compound & space group & functional & remark & result \\
\hline
ZrSe$_2$(0001)/LiTa$_3$O$_8$(110) & - & ML-r2SCAN+rVV10 with HSE06 band edges & - & valence-band offset (ZrSe$_2$ minus LiTa$_3$O$_8$) 3.33 eV \\
Fm-3m BaF2(111) on P4/nmm SnO(001) & - & ML-r2SCAN+rVV10 with HSE06 band edges & - & valence-band offset (BaF$_2$ minus SnO) -4.89 eV \\
Ru$_2$ScAs$_2$ & P4/mbm & ML-r²SCAN & - & E$_{form}$ -0.58 eV/atom \\
Ta-terminated Ta$_2$N(10$\bar{1}$1) (ε-Fe2N structure)–CuZn(110) interface & - & ML-r2SCAN+rVV10 & this method failed a lab check & reversible work per unit area to separate the interface into two free surfaces 3.86 J/m2 \\